Estimated by a model fitted to DFT

Task: estimate the ML-r²SCAN+rVV10 result for Cr(110) on top of ScB2(10−11) (remark: this method has passed no lab check, and failed one on pairs that react).
Answer: work of separation 3.72 J/m²

Task: estimate the ML-r²SCAN+rVV10 result for tetragonal AgGaSe2(110) covered by tetragonal Mn2Au(001) (remark: this method failed a lab check: work of separation).
Answer: work of separation 1.85 J/m²

Task: estimate the ML-r²SCAN+rVV10 result for Fm-3m K2PdCl6(100) on Fm-3m MgO(100).
Answer: work of separation 0.27 J/m²

Q: What does ML-r²SCAN+rVV10 give for tetragonal Nb3B2(110) covered by tetragonal Zr2Si(101)?
A: The work of separation is 4.57 J/m².

Task: estimate the ML-r²SCAN+rVV10 result for Pt3Sn(111) on top of LaScO3(100) (remark: this method failed a lab check: a work of adhesion's change between two substrates).
Answer: work of separation 1.24 J/m²

Q: What does ML-r²SCAN+rVV10 give for orthorhombic Nb5B6(010) covered by rhombohedral Ni3C(10-14)?
A: The work of separation is 5.05 J/m².

Q: What does ML-r²SCAN+rVV10 give for orthorhombic LaGaO3(001) covered by L10 NbIr(100) (remark: this method failed a lab check: work of separation)?
A: The work of separation is 3.08 J/m².

Task: estimate the ML-r²SCAN+rVV10 result for orthorhombic Ti6Ge5(010) covered by cubic LuPd(100).
Answer: work of separation 2.87 J/m²

Q: What does ML-r²SCAN+rVV10 give for cubic Xe(111) covered by zinc-blende AlSb(110)?
A: The work of separation is 0.15 J/m².

Task: estimate the ML-r²SCAN+rVV10 result for brownmillerite-type Ca2Al2O5(010) covered by cubic Nb3Sn(110) (remark: this method failed a lab check: work of separation).
Answer: work of separation 2.29 J/m²

Q: What does ML-r²SCAN+rVV10 give for Tl(0001) on top of ZnTiO3(10−14) (remark: this method failed a lab check: a work of adhesion's change between two substrates)?
A: The work of separation is 0.59 J/m².

Q: What does ML-r²SCAN+rVV10 give for Sc(0001) on top of Si-terminated Mo3Si(110) (remark: this method has passed no lab check, and failed one on pairs that react)?
A: The work of separation is 3.77 J/m².

Task: estimate the ML-r²SCAN+rVV10 result for cubic SrO(100) covered by cubic ZrN(100) (remark: this method failed a lab check: work of separation).
Answer: work of separation 0.93 J/m²

Task: estimate the ML-r²SCAN+rVV10 result for P4/nmm HfSiS(001) on I-43d Y2C3(100).
Answer: work of separation 1.37 J/m²

Q: What does ML-r²SCAN+rVV10 give for hexagonal NiSb(10-11) covered by rock-salt InTe(111)?
A: The work of separation is 1.58 J/m².

Task: estimate the ML-r²SCAN+rVV10 result for Pm-3m ScPd3(100) on Pnma BaCl2(001) (remark: this method failed a lab check: work of separation).
Answer: work of separation 0.86 J/m²

Task: estimate the ML-r²SCAN+rVV10 result for WC-type ZrTe(10-11) covered by orthorhombic PtSi(101).
Answer: work of separation 2.51 J/m²

Task: estimate the ML-r²SCAN+rVV10 result for fcc Au(110) covered by L12 VIr3(100).
Answer: work of separation 3.94 J/m²

Q: What does ML-r²SCAN+rVV10 give for TiN(001) on top of Ga-terminated Ti2GaC(0001) (remark: this method has passed no lab check, and failed one on pairs that react)?
A: The work of separation is 1.45 J/m².

Task: estimate the ML-r²SCAN+rVV10 result for hexagonal NbAu2(10-10) covered by orthorhombic PtSi(011).
Answer: work of separation 3.34 J/m²

Q: What does ML-r²SCAN+rVV10 give for La(111) on top of Pb-terminated PbTiO3(100) (remark: this method failed a lab check: a work of adhesion's change between two substrates)?
A: The work of separation is 1.42 J/m².

Q: What does ML-r²SCAN+rVV10 give for tetragonal Sn(100) covered by orthorhombic V3B4(110)?
A: The work of separation is 2.43 J/m².

Task: estimate the ML-r²SCAN+rVV10 result for tetragonal CdSiAs2(110) covered by orthorhombic Cu3Ge(001) (remark: this method failed a lab check: work of separation).
Answer: work of separation 1.39 J/m²

Task: estimate the ML-r²SCAN+rVV10 result for C49 ZrSi2(001) covered by monoclinic TaSb2(10-1).
Answer: work of separation 1.17 J/m²